Within ML-DFT (r2SCAN), Y2NF3 (P-4m2) is found to have a magnetic moment per atom of 0.000 μB/atom.
Within ML-DFT (r2SCAN), HoOs2Si2 (No. 139) is found to have an interband ε2 at 0.75 eV of 37.0.
Within ML-DFT (r2SCAN), Gd3ZrN (No. 221) is found to have an energy of cohesion of 5.14 eV per atom.
Y5MgAl3 (P63/mcm) was studied in ML-DFT (r2SCAN), where its single-crystal elastic constant C44 equals 39.4 GPa.